Values estimated by a neural network for materials that may not exist (not simulated directly)

We ran ML-r2SCAN on Y$_{2}$ThCo (space group #62) and found that its compressional wave velocity is 3.52 km s⁻¹. We ran ML-r2SCAN on Zn6SSi (space group I4/mmm) and found that its compressional wave velocity is 4.57 km s⁻¹. When Co$_{5}$Rh$_{2}$Ir (space group #139) is calculated with ML-r2SCAN, the compressional wave velocity is 5.51 km s⁻¹. When C8H6Cl2Br2 (space group P-1) is calculated with ML-r²SCAN+rVV10, the compressional wave velocity is 2.89 km s⁻¹. We ran ML-r2SCAN on AgCdVO$_{4}$ (space group #1) and found that its compressional wave velocity is 4.38 km s⁻¹. When Al3Fe3CoPd2 (space group Cmmm) is calculated with ML-r2SCAN, the compressional wave velocity is 5.76 km s⁻¹. When Sr2CaZrS5 (space group Cmc21) is calculated with ML-r2SCAN, the compressional wave velocity is 4.83 km s⁻¹. We ran ML-r²SCAN+rVV10 on Zr$_{2}$O$_{2}$SeS (space group #4) and found that its compressional wave velocity is 6.10 km s⁻¹. When Y$_{3}$PdSn$_{3}$Si$_{2}$ (space group #189) is calculated with ML-r2SCAN, the compressional wave velocity is 4.19 km s⁻¹. We ran ML-r2SCAN on Co$_{4}$SiO$_{4}$ (space group #86) and found that its compressional wave velocity is 5.55 km s⁻¹. When Ca$_{3}$LaW$_{4}$ (space group #65) is calculated with ML-r²SCAN+rVV10, the compressional wave velocity is 3.30 km s⁻¹. When SrMoN$_{2}$ (space group #194) is calculated with ML-r2SCAN, the compressional wave velocity is 7.39 km s⁻¹. We ran ML-r2SCAN on Mg$_{3}$Al$_{15}$Zn$_{2}$Ni$_{3}$Sn (space group #81) and found that its compressional wave velocity is 6.36 km s⁻¹. We ran ML-r2SCAN on CaAgF$_{6}$ (space group #2) and found that its compressional wave velocity is 4.03 km s⁻¹. We ran ML-r²SCAN+rVV10 on AlSbSe (space group R-3m) and found that its compressional wave velocity is 3.11 km s⁻¹. We ran ML-r²SCAN+U on CaMn$_{4}$O$_{8}$ (space group #12) and found that its compressional wave velocity is 6.35 km s⁻¹.